Calculated results with some random noise added

We ran approximate HSE06 on Si at a La site beside substitutional N on the O sublattice in hexagonal La2O3 (remark: N_O–Si_La(+6) may not be converged; the host may rearrange around N_O(+7); N_O(+7) may not be converged) and found that its binding energy for E_F pinned at the host's own trapped hole's level is 0.36 eV. When Ag on Zn's site next to a vacancy of O in wurtzite ZnO is calculated with approximate HSE06, the binding energy, neutral complex from neutral partners is 2.38 eV. We ran approximate HSE06 on N at a site normally held by O adjacent to La substituting for Zr in monoclinic ZrO2 and found that its binding energy for E_F pinned at mid-gap is -0.05 eV. When a nearest-neighbor pair of a vacant silicon site and the nitrogen vacancy in Si2N2O [Cmc21] is calculated with approximate HSE06 (remark: v_N–v_Si can rearrange into a lower defect; v_N(0) can rearrange into a lower defect; v_N can rearrange into a lower defect; v_Si can rearrange into a lower defect), the binding energy in the neutral charge state is 3.99 eV. We ran approximate HSE06 on F on O's site next to a vacancy of Sc in C-type Sc2O3 (remark: the host may rearrange around F_O–v_Sc(+2); the host may rearrange around v_Sc(+2); a lower state of v_Sc(+2) may be missing) and found that its pair binding energy for a Fermi level at the host's own trapped hole's level is 0.27 eV. When substitutional N on the Si site paired with a single Si vacancy at nearest-neighbour distance in diamond cubic Si is calculated with approximate HSE06, the equilibrium binding energy at the valence band's top is 2.11 eV. When the F_O-Si_Ge complex in α-quartz GeO2 is calculated with approximate HSE06 (remark: F_O–Si_Ge(-1) has rearranged away from the named sites), the binding energy (positive if they attract) (F_O(-1) + Si_Ge(0) → F_O–Si_Ge(-1)) is -0.25 eV. We ran approximate HSE06 on a complex of the Mo-on-In substitution and Si occupying one In site at nearest-neighbour separation in bixbyite In2O3 [Ia-3] and found that its neutral complex dissociation energy is -0.32 eV. We ran approximate HSE06 on F substituting for O in the first coordination shell of P at a site normally held by Si in zircon-type HfSiO4 (remark: the host may rearrange around F_O(-1); some electrons of P_Si(-3) may be the host's own) and found that its defect-pair binding energy for F_O(-1) + P_Si(-3) → F_O–P_Si(-4) is 1.41 eV. We ran approximate HSE06 on an extra, interstitial beryllium atom beside cadmium in place of one gallium atom in wurtzite GaN [P63mc] and found that its energy released by the reaction Cd_Ga(-1) + Be_i(+2) → Cd_Ga–Be_i(+1) is 1.42 eV. When the nearest-neighbour configuration of the Cd monovacancy and P on the Te sublattice in cubic CdTe is calculated with approximate HSE06 (remark: the host may rearrange around P_Te–v_Cd(+1); P_Te–v_Cd can rearrange into a lower defect; the host may rearrange around P_Te(+1)), the reaction energy gain for P_Te(+1) + v_Cd(0) → P_Te–v_Cd(+1) is 1.86 eV. We ran approximate HSE06 on the C_O-Ti_Al complex in alpha-Al2O3 and found that its binding energy (positive if they attract) (C_O(+2) + Ti_Al(+1) → C_O–Ti_Al(+3)) is -0.3 eV.